{"formula": "interface of GaAs₁₋ₓSbₓ (x = 0.8125) with GaSb, coherently strained to (001)-oriented In₀.₃₇₅Al₀.₆₂₅As", "xc": "ML-HSE06 + SOC", "remark": "this method failed a lab check", "valence band step from GaSb to GaAs₀.₁₈₇₅Sb₀.₈₁₂₅ [eV]": -0.2}
{"formula": "interface of InₓGa₁₋ₓN (x = 0.1875) with In₀.₁₂₅Al₀.₅₆₂₅Ga₀.₃₁₂₅N, coherently strained to (0001)-oriented In₀.₀₆₂₅Al₀.₉₃₇₅N", "xc": "ML-HSE06 + SOC", "remark": "this method failed a lab check", "valence band step from In₀.₁₂₅Al₀.₅₆₂₅Ga₀.₃₁₂₅N to In₀.₁₈₇₅Ga₀.₈₁₂₅N [eV]": 0.5}
{"formula": "interface of Si₁₋ₓGeₓ (x = 0.1875) with Si₁₋ₓGeₓ (x = 0.34375), coherently strained to (001)-oriented Ge₀.₉Sn₀.₁", "xc": "ML-HSE06 + SOC", "remark": "this method failed a lab check", "valence band step from Si₀.₆₅₆₂₅Ge₀.₃₄₃₇₅ to Si₀.₈₁₂₅Ge₀.₁₈₇₅ [eV]": -0.1}
{"formula": "interface of AlₓGa₁₋ₓAs (x = 0.3125) with In₀.₃₁₂₅Al₀.₀₆₂₅Ga₀.₆₂₅As₀.₈₁₂₅P₀.₁₈₇₅, coherently strained to (001)-oriented GaAs", "xc": "ML-HSE06 + SOC", "remark": "this method failed a lab check", "valence band step from In₀.₃₁₂₅Al₀.₀₆₂₅Ga₀.₆₂₅As₀.₈₁₂₅P₀.₁₈₇₅ to Al₀.₃₁₂₅Ga₀.₆₈₇₅As [eV]": -0.2}
{"formula": "interface of ZnS₀.₁₂₅Se₀.₃₇₅Te₀.₅ with In₀.₅Ga₀.₅As₀.₅Sb₀.₅, coherently strained to (001)-oriented In₀.₇₅Ga₀.₂₅Sb", "xc": "ML-HSE06 + SOC", "remark": "this method failed a lab check", "valence band step from In₀.₅Ga₀.₅As₀.₅Sb₀.₅ to ZnS₀.₁₂₅Se₀.₃₇₅Te₀.₅ [eV]": -0.5}
{"formula": "interface of ZnS₁₋ₓTeₓ (x = 0.3125) with AlAs₁₋ₓPₓ (x = 0.75), coherently strained to (001)-oriented GaAs", "xc": "ML-HSE06 + SOC", "remark": "this method failed a lab check", "valence band step from AlAs₀.₂₅P₀.₇₅ to ZnS₀.₆₈₇₅Te₀.₃₁₂₅ [eV]": 0.2}
{"formula": "In0.5Ga0.5P/GaP on GaSb(001)", "xc": "ML-HSE06 + SOC", "remark": "this method failed a lab check", "valence band step from GaP to In₀.₅Ga₀.₅P [eV]": -0.2}
{"formula": "interface of InₓGa₁₋ₓP (x = 0.75) with Al₀.₅Ga₀.₅As₀.₂₅Sb₀.₇₅, coherently strained to (001)-oriented Zn₀.₄₃₇₅Cd₀.₅₆₂₅Se", "xc": "ML-HSE06 + SOC", "remark": "this method failed a lab check", "valence band step from Al₀.₅Ga₀.₅As₀.₂₅Sb₀.₇₅ to In₀.₇₅Ga₀.₂₅P [eV]": -0.8}
{"formula": "interface of In₀.₄₃₇₅Ga₀.₅₆₂₅As₀.₂₅Sb₀.₇₅ with Hg₀.₁₂₅Zn₀.₈₇₅Se₀.₁₈₇₅Te₀.₈₁₂₅, coherently strained to (001)-oriented Zn₀.₈₇₅Mg₀.₁₂₅Te", "xc": "ML-HSE06 + SOC", "remark": "this method failed a lab check", "valence band step from Hg₀.₁₂₅Zn₀.₈₇₅Se₀.₁₈₇₅Te₀.₈₁₂₅ to In₀.₄₃₇₅Ga₀.₅₆₂₅As₀.₂₅Sb₀.₇₅ [eV]": 0.6}
{"formula": "interface of AlAs₁₋ₓSbₓ (x = 0.5) with InₓGa₁₋ₓSb (x = 0.25), coherently strained to (001)-oriented InP", "xc": "ML-HSE06 + SOC", "remark": "this method failed a lab check", "valence band step from In₀.₂₅Ga₀.₇₅Sb to AlAs₀.₅Sb₀.₅ [eV]": -1.0}
{"formula": "interface of ZnSe with CdSe, coherently strained to (110)-oriented InP", "xc": "ML-HSE06 + SOC", "remark": "this method failed a lab check", "valence band step from CdSe to ZnSe [eV]": -0.1}
{"formula": "interface of InₓGa₁₋ₓAs (x = 0.875) with In₀.₁₂₅Al₀.₈₇₅As₀.₃₇₅Sb₀.₆₂₅, coherently strained to (001)-oriented GaSb", "xc": "ML-HSE06 + SOC", "remark": "this method failed a lab check", "valence band step from In₀.₁₂₅Al₀.₈₇₅As₀.₃₇₅Sb₀.₆₂₅ to In₀.₈₇₅Ga₀.₁₂₅As [eV]": -0.1}
{"formula": "interface of In₀.₃₁₂₅Ga₀.₆₈₇₅As₀.₁₂₅Sb₀.₈₇₅ with InP, coherently strained to (001)-oriented GaSb", "xc": "ML-HSE06 + SOC", "remark": "this method failed a lab check", "valence band step from InP to In₀.₃₁₂₅Ga₀.₆₈₇₅As₀.₁₂₅Sb₀.₈₇₅ [eV]": 0.8}
{"formula": "GaP0.9375Sb0.0625/In0.5625Al0.4375P on GaAs(110)", "xc": "ML-HSE06 + SOC", "remark": "this method failed a lab check", "valence band step from In₀.₅₆₂₅Al₀.₄₃₇₅P to GaP₀.₉₃₇₅Sb₀.₀₆₂₅ [eV]": 0.5}
{"formula": "interface of AlₓGa₁₋ₓSb (x = 0.5625) with AlₓGa₁₋ₓSb (x = 0.25), coherently strained to (001)-oriented GaSb", "xc": "ML-HSE06 + SOC", "remark": "this method failed a lab check", "valence band step from Al₀.₂₅Ga₀.₇₅Sb to Al₀.₅₆₂₅Ga₀.₄₃₇₅Sb [eV]": -0.1}
{"formula": "interface of AlP with GaAs₁₋ₓPₓ (x = 0.625), coherently strained to (110)-oriented Al₀.₈₁₂₅Ga₀.₁₈₇₅P", "xc": "ML-HSE06 + SOC", "remark": "this method failed a lab check", "valence band step from GaAs₀.₃₇₅P₀.₆₂₅ to AlP [eV]": -0.9}
{"formula": "ZnS0.0625Se0.9375/Zn0.9375Mg0.0625S on Ge(110)", "xc": "ML-HSE06 + SOC", "remark": "this method failed a lab check", "valence band step from Zn₀.₉₃₇₅Mg₀.₀₆₂₅S to ZnS₀.₀₆₂₅Se₀.₉₃₇₅ [eV]": 0.5}
{"formula": "interface of InAs₁₋ₓPₓ (x = 0.125) with InAs₁₋ₓPₓ (x = 0.3125), coherently strained to (001)-oriented ZnSe", "xc": "ML-HSE06 + SOC", "remark": "this method failed a lab check", "valence band step from InAs₀.₆₈₇₅P₀.₃₁₂₅ to InAs₀.₈₇₅P₀.₁₂₅ [eV]": 0.1}
{"formula": "AlP/InAs on GaAs(110)", "xc": "ML-HSE06 + SOC", "remark": "this method failed a lab check", "valence band step from InAs to AlP [eV]": -1.3}
{"formula": "interface of InAs₁₋ₓPₓ (x = 0.9375) with ZnₓMg₁₋ₓS (x = 0.4375), coherently strained to (001)-oriented Al₀.₈₇₅Ga₀.₁₂₅Sb", "xc": "ML-HSE06 + SOC", "remark": "this method failed a lab check", "valence band step from Zn₀.₄₃₇₅Mg₀.₅₆₂₅S to InAs₀.₀₆₂₅P₀.₉₃₇₅ [eV]": 1.2}
{"formula": "interface of Si₀.₂₁₈₇₅Ge₀.₆₅₆₂₅Sn₀.₁₂₅ with Si, coherently strained to (001)-oriented Ge", "xc": "ML-HSE06 + SOC", "remark": "this method failed a lab check", "valence band step from Si to Si₀.₂₁₈₇₅Ge₀.₆₅₆₂₅Sn₀.₁₂₅ [eV]": 0.6}
{"formula": "CdS0.625Se0.375/AlAs0.875P0.125 on CdS(110)", "xc": "ML-HSE06 + SOC", "remark": "this method failed a lab check", "valence band step from AlAs₀.₈₇₅P₀.₁₂₅ to CdS₀.₆₂₅Se₀.₃₇₅ [eV]": -0.8}
{"formula": "interface of ZnₓCd₁₋ₓSe (x = 0.375) with InₓGa₁₋ₓAs (x = 0.5), coherently strained to (001)-oriented InP", "xc": "ML-HSE06 + SOC", "remark": "this method failed a lab check", "valence band step from In₀.₅Ga₀.₅As to Zn₀.₃₇₅Cd₀.₆₂₅Se [eV]": -0.8}
{"formula": "interface of InₓGa₁₋ₓAs (x = 0.4375) with In₀.₃₁₂₅Al₀.₃₁₂₅Ga₀.₃₇₅As, coherently strained to (001)-oriented InP", "xc": "ML-HSE06 + SOC", "remark": "this method failed a lab check", "valence band step from In₀.₃₁₂₅Al₀.₃₁₂₅Ga₀.₃₇₅As to In₀.₄₃₇₅Ga₀.₅₆₂₅As [eV]": 0.1}
{"formula": "interface of InₓGa₁₋ₓAs (x = 0.4375) with AlₓGa₁₋ₓAs (x = 0.6875), coherently strained to (001)-oriented InP", "xc": "ML-HSE06 + SOC", "remark": "this method failed a lab check", "valence band step from Al₀.₆₈₇₅Ga₀.₃₁₂₅As to In₀.₄₃₇₅Ga₀.₅₆₂₅As [eV]": 0.2}
{"formula": "interface of CdSe₁₋ₓTeₓ (x = 0.625) with InₓGa₁₋ₓSb (x = 0.5), coherently strained to (001)-oriented Cd₀.₅₆₂₅Mg₀.₄₃₇₅Te", "xc": "ML-HSE06 + SOC", "remark": "this method failed a lab check", "valence band step from In₀.₅Ga₀.₅Sb to CdSe₀.₃₇₅Te₀.₆₂₅ [eV]": -0.9}
{"formula": "In0.8125Ga0.1875As0.875Sb0.125/InP0.6875Sb0.3125 on InP(001)", "xc": "ML-HSE06 + SOC", "remark": "this method failed a lab check", "valence band step from InP₀.₆₈₇₅Sb₀.₃₁₂₅ to In₀.₈₁₂₅Ga₀.₁₈₇₅As₀.₈₇₅Sb₀.₁₂₅ [eV]": 0.0}
{"formula": "Si0.5Ge0.5/Si0.4375Ge0.5Sn0.0625 on Ge0.875Sn0.125(001)", "xc": "ML-HSE06 + SOC", "remark": "this method failed a lab check", "valence band step from Si₀.₄₃₇₅Ge₀.₅Sn₀.₀₆₂₅ to Si₀.₅Ge₀.₅ [eV]": 0.0}
{"formula": "interface of CdₓMg₁₋ₓTe (x = 0.3125) with Hg₀.₃₇₅Cd₀.₆₂₅Se₀.₅₆₂₅Te₀.₄₃₇₅, coherently strained to (110)-oriented HgTe", "xc": "ML-HSE06 + SOC", "remark": "this method failed a lab check", "valence band step from Hg₀.₃₇₅Cd₀.₆₂₅Se₀.₅₆₂₅Te₀.₄₃₇₅ to Cd₀.₃₁₂₅Mg₀.₆₈₇₅Te [eV]": -0.4}
{"formula": "interface of CdS₁₋ₓSeₓ (x = 0.8125) with In₀.₅Al₀.₅As₀.₀₆₂₅P₀.₉₃₇₅, coherently strained to (001)-oriented InP", "xc": "ML-HSE06 + SOC", "remark": "this method failed a lab check", "valence band step from In₀.₅Al₀.₅As₀.₀₆₂₅P₀.₉₃₇₅ to CdS₀.₁₈₇₅Se₀.₈₁₂₅ [eV]": -0.3}
{"formula": "In0.375Ga0.625As/In0.5Ga0.5As on InP(001)", "xc": "ML-HSE06 + SOC", "remark": "this method failed a lab check", "valence band step from In₀.₅Ga₀.₅As to In₀.₃₇₅Ga₀.₆₂₅As [eV]": 0.0}
{"formula": "interface of AlP with AlₓGa₁₋ₓAs (x = 0.5), coherently strained to (001)-oriented AlP", "xc": "ML-HSE06 + SOC", "remark": "this method failed a lab check", "valence band step from Al₀.₅Ga₀.₅As to AlP [eV]": -1.0}